compound & space group & case & theory & remark & result \\
\hline
In(CrO3)(OH) & P-1 & interstitial H & ML-HSE06 & further charges may be stable & ε(0/+1) − E_v 1.94 eV \\
R-3 ZnGeO3(0001) grown on I-42m Cu2ZnGeS4(001) & - & - & ML-r2SCAN+rVV10 & this method failed a lab check & ideal work of separation (W_sep) 1.02 J m-2 \\
In0.0625Al0.75Ga0.1875As/InP heterojunction, strained to GaP (001) & - & - & ML-HSE06+SOC & this method failed a lab check & barrier height for electrons going from In0.0625Al0.75Ga0.1875As to InP -0.19 eV \\
La2Zr2N3 & C2/m, No. 12 & - & ML-r2SCAN & - & shear modulus 78 GPa \\
Co(0001)–Sr-ended SrZrO3(101) (orthorhombic perovskite type) interface & - & - & ML-r2SCAN+rVV10 with HSE06 band edges & - & n-type SBH 1.70 eV \\
Ga5As3S3 & Pmm2 & - & ML-r2SCAN+rVV10 & - & shear modulus 32.0 GPa \\
VNi3 on top of InAs(110) & - & - & ML-r2SCAN with HSE06 band edges & this method failed a lab check & n-type SBH -0.49 eV \\
Sc3Zn4Ga4 & Immm & - & ML-r2SCAN & - & formation enthalpy -0.47 eV/atom \\
fcc Ga & - & Se at infinite dilution & ML-r2SCAN & - & solution energy referenced to the solute's elemental chemical potential 0.57 eV \\
(10-10)-oriented Rh6Ge surface & R-3m, No. 166 & - & ML-r2SCAN & - & work function φ 4.82 eV \\
amorphous Si14Sb3Se83 & - & - & an ML model of a learned potential & - & density 3.77 g cm⁻³ \\
amorphous Si63Mg21Y16 oxynitride with 33% N & - & - & ML-r2SCAN+rVV10 & a learned potential made the glass & modulus of elasticity in tension 127 GPa \\
CoSi2(110)/ML arsenene & - & - & ML-r2SCAN+rVV10 & - & unrelaxed work of separation W_sep 1.34 J m-2 \\
Y3Ta3OsIr4PtSb6 & Pmm2, No. 25 & - & ML-r2SCAN & - & shear modulus 69 GPa \\
Ni5CoTe12 & C2/m, No. 12 & - & ML-r2SCAN+rVV10 & - & shear modulus 23.6 GPa \\
Mg2GeSe4 & Pnma, No. 62 & substitutional N impurity at the Se site & ML-r2SCAN with HSE06 band edges & further charges may be stable & ε(-1/0) − E_v 0.43 eV \\
C20H10O18Sm2 & P-1, No. 2 & - & ML-DD-RSH-CAM with spin-orbit coupling & 4f levels left out & estimated energy gap 5.76 eV \\
Ga12SbP11 & Cm, No. 8 & - & ML-r2SCAN+rVV10 & - & isotropic average of the lattice thermal conductivity tensor at room temperature without isotopic disorder (phonon Boltzmann equation, r2SCAN meta-GGA) 43 W/m-K \\
AgZnInTe3 & Cm, No. 8 & substitutional Sb impurity at the Te site, Δμ at the growth limit of lowest defect ΔH_f & ML-r2SCAN+rVV10 with HSE06 band edges & further charges may be stable & E_form (E_F at midgap) 0.53 eV \\
(130)-oriented C12H23N2P surface & Cmc21, No. 36 & from the bulk band edges & ML-r2SCAN+rVV10 & - & ionisation energy 4.67 eV \\
(100)-oriented MoF3 surface & Pnma, No. 62 & from the bulk band edges & ML-HSE06 & - & ionisation energy 7.55 eV \\
a-SiO2/TbO_x/a-HfO2 (10.9×10¹⁴ Tb atoms/cm² in the interlayer) & - & - & ML-r2SCAN & a learned potential made the glass; this method failed a lab check; the HfO2 is largely crystalline & ΔV_T -0.410 V \\
Zn3CoNiTe2Au4 & P-3m1, No. 164 & - & ML-r2SCAN & - & bulk resistivity at room temperature 31.6 uOhm cm \\
SbSi3 on amorphous HfO2 & - & - & ML-r2SCAN & a learned potential made the glass & unrelaxed work of separation 1.38 J m-2 \\